# Machine-learning estimates for known or invented materials

We ran ML-DFT (r2SCAN) on CaLaPt2Ga (I-4m2) and found that its bulk modulus is 87 GPa.
We ran ML-DD-r²SCANH with spin-orbit coupling on Al2SiB2 (P42/mnm) and found that its estimated band gap is 0.62 eV.
We ran ML-DFT (r2SCAN) on Ca2LaZn9 (R-3m) and found that its estimated band gap is 0.00 eV.
When ordered Hg₀.₄Zn₀.₆Te (#154) is calculated with ML-r²SCAN+rVV10, the hole mass is 0.60 m_e.
We ran ML-r²SCAN+U on the (10-1) surface of BaLa2Cr4Se4O18 (P1) and found that its ionization energy is 5.20 eV.
When the Ga₀.₅In₀.₅Sb–InSb₀.₅P₀.₅ heterointerface, (001) orientation, at the in-plane lattice constant of GaSb is calculated with ML-HSE06 with spin–orbit coupling (remark: this method failed a lab check), the electron barrier from the first layer into the second is -0.29 eV.
When the (015) facet of CrNb₂B₄ (#71) is calculated with ML-DFT (r2SCAN), the work function is 4.32 eV.
We ran ML-DFT (r2SCAN) on SrMg₃SiN₄ (#15) and found that its electronic permittivity is 4.70.
When the (109) facet of Bi₄Cu₈O₄Cr₇ (#119) is calculated with ML-r²SCAN+rVV10, the surface energy is 1.15 J/m².
We ran ML-r²SCAN+U and HSE06 on CaGe₂WO₇ (#5) and found that its static dielectric constant is 14.4.
We ran ML-DFT (r2SCAN) on Bi₂TeSe₂ (#164) and found that its shear modulus is 14.0 GPa.
We ran ML-DFT (r2SCAN) on amorphous In56Sn34Ga10 oxide (remark: a learned potential made the glass) and found that its static dielectric constant is 15.4.
We ran ML-DFT (r2SCAN) on Al7FeRh8O24 (P21/c) and found that its bulk modulus is 244 GPa.
We ran ML-r²SCAN, quasi-harmonic to first order on lithium orthovanadate (Li₃VO₄) (#215) and found that its mean linear thermal expansion at 300 K by r2SCAN is 15.8 10⁻⁶/K.
We ran ML-r²SCAN+rVV10 on Lu₂In₃P₅ (#156) and found that its formation energy is -0.81 eV per atom.
We ran ML-r²SCANh on Hf3O3N2 (Cmc21) and found that its electronic permittivity is 4.80.
We ran ML-DFT (r2SCAN) on BaCa4Co2N4 (P4/ncc) (remark: without LO-TO splitting) and found that its highest zone-center phonon is 727 cm⁻¹.
We ran ML-DFT (r2SCAN) on the (112̄0) facet of Cu₂FeO₂N (#156) and found that its ionization energy is 4.99 eV.
When Cu₃P₄ (#1) is calculated with ML-r²SCAN+rVV10, the estimated band gap is 0.26 eV.
When TaNb₂VSe₈ (#160) is calculated with ML-r²SCAN+rVV10, the plasma frequency is 1.45 eV.
We ran ML-HSE06 with spin–orbit coupling on In0.375Ga0.625As0.3125Sb0.6875/In0.6875Al0.3125As on InAs(001) (remark: this method failed a lab check) and found that its hole barrier from the first layer into the second is 0.57 eV.
We ran ML-DFT (r2SCAN) on Ta alloyed with I (T = 600 K) and found that its free energy of segregation to grain boundaries is -1.24 eV.
We ran ML-r²SCAN+rVV10 with HSE06 band edges on a vacancy on the Mo sublattice in molybdenum ditelluride (MoTe₂) (#187) (remark: further charges may be stable) and found that its transition level above valence band (0/-1) is 0.64 eV.
When TlInS₂(0001) with a CaO(100) overlayer is calculated with ML-r²SCAN+rVV10 with HSE06 band edges, the valence offset (film less substrate) is -1.29 eV.
We ran ML-hybrid DFT (HSE06) on a vacancy on the As sublattice in ordered AlSb₀.₁₂₅As₀.₈₇₅ (#216) (remark: further charges may be stable) and found that its transition level above valence band (+1/0) is 1.14 eV.
When CsKTiS₃ (#15) is calculated with ML-r²SCAN+rVV10, the hole mass is 1.19 m_e.
When NdRu₂As₂ (#139) is calculated with ML-DFT (r2SCAN), the plasma frequency is 4.23 eV.
We ran ML-DFT (r2SCAN) on crystalline W3HfN4 on amorphous SiO2 (remark: a learned potential made the glass) and found that its unrelaxed work of separation is 0.73 J/m².
When CaBaZn₃ (#131) is calculated with ML-DFT (r2SCAN), the bulk modulus is 32.1 GPa.
When the (110) facet of ordered Al₀.₇₅In₀.₂₅ (#139) is calculated with ML-DFT (r2SCAN), the surface energy is 0.71 J/m².
When the (101̄) facet of Rh₂GeAs (#11) is calculated with ML-BEEF-vdW, on RPBE's structures, the adsorption energy of H by BEEF-vdW is -0.11 eV.
When molybdenum in hexagonal close-packed cobalt at 750 K is calculated with ML-DFT (r2SCAN), the free energy of segregation to grain boundaries is -0.25 eV.